Crystal & Space group & System & Method & Remark & Result \\
\hline
AgGeSiP$_3$ (001) surface & Cm, No. 8 & - & ML-r2SCAN & - & r²SCAN adsorption energy of CO -0.56 eV \\
Sc2WO6 & Pnnm & - & ML-HSE06 & - & estimated band-gap energy 4.41 eV \\
Ga$_2$Te$_5$(121) [I4/m]/SrMg$_2$Bi$_2$(0001) [P$\bar{3}$m1] interface & - & - & ML-r²SCAN+rVV10 with HSE06 band edges & - & valence band offset of Ga$_2$Te$_5$ with respect to SrMg$_2$Bi$_2$ -1.30 eV \\
Ba$_3$O$_2$S (011) surface & Cmcm, No. 63 & - & ML-RPBE & - & DFT-RPBE adsorption energy E$_{ads}$ of H 0.32 eV \\
Be$_3$Sn/a-HfO$_2$ interface, with 4.5 O/nm² at the interface & - & - & ML-r2SCAN & a learned potential made the glass & ideal work of separation with unrelaxed surfaces 3.65 J m⁻² \\
HfGa2 on AlN(10-10) & - & - & ML-r2SCAN & - & interface energy per unit area 2.03 J m⁻² \\
Ti$_5$Si$_3$ & I4/mcm, No. 140 & - & ML-PBEsol & - & E$_{form}$ -0.75 eV atom⁻¹ \\
a-Al$_{0.5}$Si$_{0.5}$N$_{1.17}$ on SiGe$_3$ & - & - & ML-r²SCAN with hybrid band edges & a learned potential made the glass; this method failed a lab check & conduction-band offset ΔE$_c$ (Al$_{0.5}$Si$_{0.5}$N$_{1.17}$ relative to SiGe$_3$) 1.83 eV \\
double perovskite UMgSr2O6 & - & 300 K & ML-r2SCAN & - & isotope-pure lattice thermal conductivity (LTC) 3.17 W/m·K \\
AlB$_3$C$_3$N$_2$ & Aem2, No. 39 & - & ML-HSE06 & - & ε$_∞$ 5.79 \\
FeZnSb & F$\bar{4}$3m, No. 216 & - & ML-PBEsol with spin–orbit coupling & - & electrical resistivity at 300 K 38.3 micro-ohm cm \\
Lu$_2$Si$_2$Se$_7$ (0001) surface & R$\bar{3}$m, No. 166 & from the bulk band edges & ML-HSE06 & - & ionisation energy 6.65 eV \\
Ga$_2$Si$_2$S$_7$ & P2$_1$/c, No. 14 & Si$_\text{Ga}$ & ML-DD-RSH-CAM & further charges may be stable & (1+/0) charge transition level above the VBM 2.89 eV \\
La2IrAu3Al4 & P-4m2 & - & ML-r2SCAN & - & bare plasma frequency ω$_{pl}$ 3.97 eV \\
I4/m Ta4N5(001) on F-43m BeS(110) & - & - & ML-r²SCAN+rVV10 with HSE06 band edges & this method failed a lab check & n-type Schottky barrier 1.32 eV \\
BaBe3Cr2O12 & R3m & - & ML-r²SCAN+U & without LO-TO splitting & highest Γ-point phonon frequency 1166 cm^-1 \\
Pd(001) in contact with Nb$_2$C(01$\bar{1}$1) (anti-CdI2 structure) & - & - & ML-r²SCAN+rVV10 & this method failed a lab check & reversible work per unit area to separate the interface into two free surfaces 4.40 J m⁻² \\
Rb8Gd5U5O30 & P4/mmm & (113) surface & ML-r2SCAN & - & ionisation energy 4.30 eV \\
non-crystalline K$_{0.81}$Nb$_{0.19}$O$_x$ & - & - & ML-r²SCAN with HSE06's shift & a learned potential made the glass; this method failed a lab check & estimated Tauc gap energy E$_T$ 3.92 eV \\
C$_{27}$H$_{33}$N$_3$O$_5$ & P1, No. 1 & - & ML-r²SCAN+rVV10 & - & conduction-band effective mass 10.5 m_0 \\
a-SiO$_2$/(Ga,Ce)O$_x$/a-HfO$_2$ (Ga:Ce = 75:25 in the interlayer) & - & - & ML-r2SCAN & a learned potential made the glass; this method failed a lab check; the HfO2 is largely crystalline & Vth change -0.109 V \\
RbCrTe$_2$ & Pba2, No. 32 & - & ML-r2SCAN & - & ion-clamped dielectric constant (r²SCAN) 8.7 \\
amorphous Ni66Si32Zn2 & - & - & ML-r2SCAN & a learned potential made the glass & formation energy relative to the pure elements -0.39 eV atom⁻¹ \\
NiGe$_3$P$_4$ & I$\bar{4}$2m, No. 121 & - & ML-r2SCAN & - & bulk elastic modulus 93 GPa \\